Output of a DFT surrogate (not calculations):

At the ML-DFT-r2SCAN level, Cu1 F8 Ni2 Sr1 (space group P-1, triclinic) shows a mh* of 17.0 m_0.
At the ML-r2SCAN+rVV10 level, C14H15Cl2MgSi3 (space group P-1) shows a mh* of 6.0 m_0.
According to ML-r2SCAN+rVV10, Br4 Mg1 Rb2 (space group Pbam, orthorhombic) has a mh* of 2.63 m_0.
According to ML-DFT-r2SCAN, Cs5Tl3Hg2Ru3F24 (space group C2/c) has a mh* of 31.6 m_0.
At the ML-DFT-r2SCAN level, Br1 F2 N3 Zn6 (space group P-3m1, trigonal) shows a mh* of 1.51 m_0.
According to ML-r2SCAN+rVV10, S4 Th1 Tl4 (space group P212121, orthorhombic) has a mh* of 1.35 m_0.
At the ML-DFT-r2SCAN level, Sc2W3O12 (space group Pbcn) shows a mh* of 7.9 m_0.
According to ML-r2SCAN+rVV10, C16H22N2O4S (space group P1, triclinic) has a mh* of 12.3 m_0.
At the ML-DFT-r2SCAN level, Ba1 K1 O4 V1 (space group Pnma, orthorhombic) shows a mh* of 4.4 m_0.
According to ML-r2SCAN+U+rVV10, Br6 In1 Li1 U1 (space group P-31c, trigonal) has a mh* of 1.26 m_0.
According to ML-r2SCAN+rVV10, C10H15N5O2 (space group P-1, triclinic) has a mh* of 8.8 m_0.
According to ML-r2SCAN+U, Co1 Mg14 Ni1 O16 (space group Pmmm, orthorhombic) has a mh* of 8.4 m_0.
At the ML-DFT-r2SCAN level, NaIO4 (space group I41/a) shows a mh* of 8.4 m_0.
According to ML-DFT-r2SCAN, Li2 Mg3 Sn2 (space group R3m, rhombohedral) has a mh* of 0.268 m_0.
According to ML-DFT-r2SCAN, Cd2 K1 Na6 S7 (space group P1, triclinic) has a mh* of 4.5 m_0.
At the ML-r2SCAN+U+rVV10 level, Br5 I4 K2 Mn2 Sc1 (space group P2/m, monoclinic) shows a mh* of 1.84 m_0.
At the ML-r2SCAN+U level, Mn1 O33 Pb9 Si9 Sr5 (space group P-6, hexagonal) shows a mh* of 23.7 m_0.
At the ML-r2SCAN+rVV10 level, C12H23NSe (space group P-1) shows a mh* of 10.4 m_0.
At the ML-r2SCAN+U+rVV10 level, Cl23 Cs9 K3 Pd1 U3 (space group I4/mcm, tetragonal) shows a mh* of 18.0 m_0.
According to ML-DFT-r2SCAN, Ce1 Fr2 O8 P2 (space group P-3m1, trigonal) has a mh* of 4.8 m_0.
At the ML-DFT-r2SCAN level, Br6 Li4 Sr1 (space group Cmcm, orthorhombic) shows a mh* of 1.87 m_0.
According to ML-r2SCAN+rVV10, Sb2H6C4SN2O4 (space group P1) has a mh* of 2.22 m_0.
At the ML-r2SCAN+rVV10 level, K2 S6 Sc2 Zr1 (space group C2/m, monoclinic) shows a mh* of 0.70 m_0.
According to ML-DFT-r2SCAN, thallium zinc phosphate (space group P21, monoclinic) has a mh* of 3.7 m_0.
According to ML-r2SCAN+rVV10, Pb1 Rb1 S4 Ta1 (space group P21/m, monoclinic) has a mh* of 1.58 m_0.
At the ML-r2SCAN+rVV10 level, I6 Te1 Tl2 (space group R-3, rhombohedral) shows a mh* of 1.69 m_0.
At the ML-DFT-r2SCAN level, Au1 Rh1 S2 (space group C2, monoclinic) shows a mh* of 0.78 m_0.
According to ML-r2SCAN+rVV10, La1 Na1 Rb1 Se4 Y1 (space group P2/m, monoclinic) has a mh* of 1.08 m_0.
At the ML-r2SCAN+rVV10 level, Ca5 H4 Mg2 O9 (space group I-4, tetragonal) shows a mh* of 6.5 m_0.
At the ML-r2SCAN+U level, KBaO(AsO4) (space group C2/c) shows a mh* of 5.6 m_0.
According to ML-r2SCAN+rVV10, Cd10 Hg7 Te18 Zn1 (space group Pc, monoclinic) has a mh* of 0.64 m_0.
At the ML-r2SCAN+rVV10 level, Ca1 Cd7 Te8 (space group F-43m, cubic) shows a mh* of 0.85 m_0.